| Crystal | Symmetry | Case | Method | Remark | Result |
|---|---|---|---|---|---|
| Ga2InO3N | #12 | - | ML-HSE06 | - | estimated VBM–CBM gap 2.64 eV |
| Ni3Th2Sc | #123 | - | ML-r²SCAN | - | formation energy -0.33 eV atom⁻¹ |
| HfRh3/AlN(10-10) stack | - | - | ML-r²SCAN | - | interface energy 2.11 J m⁻² |
| β-Al0.25In0.25Ga1.5O3/β-Al1.5In0.5O3 on β-AlIn0.5Ga0.5O3(001) | - | - | an ML model of a dielectric-dependent hybrid + SOC | this method failed a lab check | CBO (β-Al1.5In0.5O3 relative to β-Al0.25In0.25Ga1.5O3) 0.77 eV |
| LaNiAuS3 | #19 | - | ML-r²SCAN | - | high-frequency dielectric constant 10.2 |
| CaS | #225 | V_S center | ML-HSE06 | further charges may be stable | donor level (+/0) above Ev 2.73 eV |
| a-SiO2/a-HfO2 interface with Ra–Po oxide interlayer (cation ratio 75:25) | - | - | ML-r²SCAN | a learned potential made the glass; this method failed a lab check; the HfO2 is largely crystalline | Vth change -1.387 V |
| NbTe4(100) grown on BaAg2(121), fit 4 | - | - | ML-r²SCAN+rVV10 | this method failed a lab check | work of separation 1.21 J m⁻² |
| GaAs–In0.1875Al0.8125As0.5Sb0.5 heterointerface on a (001) InAs0.75P0.25 substrate | - | - | ML-HSE06 + SOC | this method failed a lab check | CBO (In0.1875Al0.8125As0.5Sb0.5 relative to GaAs) 0.96 eV |
| ZnGa2SiN4 | R-3m | Cu on Zn's site | ML-r²SCAN with HSE06 band edges | further charges may be stable | acceptor ionization energy (0/-) 1.76 eV |
| AgBa3SbO6 | R-3c | - | ML-r²SCAN | - | conduction-band effective mass 0.42 m_0 |
| CsPS2 | #9 | - | ML-r²SCAN+rVV10 | - | incompressibility 13.9 GPa |
| InAs–In0.875Al0.125As0.8125P0.1875 heterointerface on a (001) In0.5Al0.5As substrate | - | - | ML-HSE06 + SOC | this method failed a lab check | CBO (In0.875Al0.125As0.8125P0.1875 relative to InAs) 0.27 eV |
| Ga2InZnSiN5 | #9 | (102) surface | ML-r²SCAN | - | γ_surf 1.82 J m⁻² |
| ScFeSeO6 | #163 | (2-1-12) surface, from the bulk band edges | ML-r²SCAN | - | ionization potential (IP) 7.47 eV |
| Mo2La5O12 | #5 | - | ML-r²SCAN+U and PBEsol+U | - | static relative permittivity 19.9 |